Estimated by a model fitted to DFT

Calculations on the Fm-3m ZrC (100)/Fm-3m Pd (100) interface with ML-predicted r2SCAN+rVV10 yield a work of interfacial separation of 3.19 J m-2.

With ML-predicted r2SCAN+rVV10, we obtain for Pm-3m ErMg(111) on Fm-3m TaC(100) a work of interfacial separation of 2.48 J m-2.